C₁₃H₁₅NO₂ (P-1, no. 2)
functional: ML-HSE06 hybrid DFT
predicted band-gap energy: 3.98 eV

Mg₀.₉₃Zr₀.₀₇O₀.₀₇₄N₀.₆₆₄ glass
functional: ML-r2SCAN+rVV10
remark: a learned potential made the glass
Young's modulus of elasticity: 111 GPa

H₄₅C₂₉N₅ (P6₃/mcm, no. 193)
functional: ML-r2SCAN+rVV10
predicted band-gap energy: 2.69 eV

Sm2Fe11Ni3Ge12B2 (P-4m2)
functional: ML-r2SCAN meta-GGA
G-modulus: 70 GPa

P6/mmm SrAg5(10-10) on Fm-3m GeTe(111)
functional: ML-r2SCAN+rVV10 with HSE06 band edges
remark: this method failed a lab check
electron injection barrier: 0.20 eV

ScZrCr₄ (P6₃mc, no. 186), (10-12) surface plane
functional: ML-r2SCAN meta-GGA
vacuum work function: 3.57 eV

CdBe₃Se₄ (P-4m2, no. 115), selenium antisite on the cadmium site, defect formation energy minimized over growth conditions
functional: ML-r2SCAN+rVV10 with HSE06 band edges
remark: further charges may be stable
defect formation energy at mid-gap: 1.39 eV

single-layer GaSe on a ZrN(100) electrode
functional: ML-r2SCAN+rVV10
unrelaxed interfacial cleavage energy: 1.21 J/m²

amorphous Pt55La45 oxide
functional: ML-r2SCAN+rVV10
remark: a learned potential made the glass
Young's modulus of elasticity: 70 GPa

PdBi2 (Pa-3)
functional: ML-r2SCAN meta-GGA
remark: without LO-TO splitting
ω_max(Γ): 152 1/cm

crystalline Cr3NbC4 on amorphous HfO2
functional: ML-r2SCAN meta-GGA
remark: a learned potential made the glass
work of separation with slabs frozen at the interface geometry: 1.41 J/m²

germanium in nickel at 400 K
functional: ML-r2SCAN meta-GGA
intergranular segregation free energy: -0.39 eV

junction between InₓGa₁₋ₓAs (x = 0.3125) and In₀.₅Al₀.₅As₀.₄₃₇₅P₀.₅₆₂₅ on a (110) GaAs₀.₃₇₅P₀.₆₂₅ substrate
functional: ML-HSE06 with spin–orbit coupling
remark: this method failed a lab check
barrier height for holes going from In₀.₃₁₂₅Ga₀.₆₈₇₅As to In₀.₅Al₀.₅As₀.₄₃₇₅P₀.₅₆₂₅: 0.58 eV

NaNbO3/LaScO3 on Sr0.5Pb0.5SnO3(001)
functional: an ML model of a dielectric-dependent hybrid with spin–orbit coupling
remark: this method failed a lab check
barrier height for holes going from NaNbO₃ to LaScO₃: 0.27 eV

NaBiGeTe₃ (P3m1, no. 156)
functional: ML-r2SCAN+rVV10
G-modulus: 21.4 GPa

Si₀.₅₄Al₀.₄₁Sc₀.₀₅O₁.₀₅₇N₀.₄₇₅ glass
functional: an ML model of a learned potential
ρ_mass: 2.79 g/cc

In₂GeTe (I-42d, no. 122), (110) surface plane
functional: an ML model of the study of adsorption in HSE06+D4 (starting from r2SCAN's structures)
CO adsorption energy (HSE06+D4): -0.37 eV

strontium monoselenide (SrSe) (Fm-3m, no. 225)
functional: ML-r2SCAN+rVV10
remark: without LO-TO splitting
ω_max(Γ): 141 1/cm

Ni₃Sn₄(001)/BeO(11-20) interface
functional: ML-r2SCAN+rVV10 with HSE06 band edges
remark: this method failed a lab check
electron injection barrier: 4.91 eV

HoBaAsO (R-3m, no. 166)
functional: ML-HSE06 hybrid DFT
remark: 4f levels left out
predicted band-gap energy: 1.09 eV

BaBi2Te4 (Cmcm), neutral Ba vacancy, Ba-rich
functional: ML-r2SCAN+rVV10
E_form: 5.41 eV

PdBi₂ on top of diamond(110)
functional: ML-r2SCAN meta-GGA
interfacial energy: 4.50 J/m²

Sr4ZnPdPt18 (Cmmm)
functional: ML-r2SCAN meta-GGA
predicted band-gap energy: 0.00 eV

Si₇H₂₀C₇O₆ (P-1, no. 2)
functional: ML-r2SCAN+rVV10
predicted band-gap energy: 5.47 eV

TiSn6(BH4)4F24 (C2)
functional: ML-r2SCAN meta-GGA
predicted band-gap energy: 3.02 eV

ZnGa₂O₄(100) on BaAgP(10-10)
functional: ML-r2SCAN+rVV10
remark: this method failed a lab check
work of interfacial separation: 1.41 J/m²

GaSb/Al0.3125Ga0.6875As0.1875P0.8125 on InAs(110)
functional: ML-HSE06 with spin–orbit coupling
remark: this method failed a lab check
barrier height for electrons going from GaSb to Al₀.₃₁₂₅Ga₀.₆₈₇₅As₀.₁₈₇₅P₀.₈₁₂₅: -0.60 eV

Sc₆InV₂ (Immm, no. 71)
functional: ML-r2SCAN meta-GGA
unscreened plasma frequency: 1.38 eV

MgAl₂O₄(110) on LuN(100)
functional: ML-r2SCAN+rVV10
remark: this method failed a lab check
work of interfacial separation: 1.49 J/m²

AgAu(OH)₂ (C2, no. 5)
functional: ML-r2SCAN+rVV10
G-modulus: 13.3 GPa

CaAgRhF6 (C2/m)
functional: ML-r2SCAN meta-GGA
bulk modulus K: 47.9 GPa

Y₃TiPd₁₂ (Im-3m, no. 229), Pd–Y antisite pair, charge: 0
functional: ML-r2SCAN meta-GGA
antisite pair formation energy (nearby sites): 2.54 eV